Approximate values from a learned model (not first-principles results).

ML-r2SCAN meta-GGA run on Ba2Al3Si (Pmm2), (001) surface finished: adsorption energy of CO by r2SCAN = -1.4 eV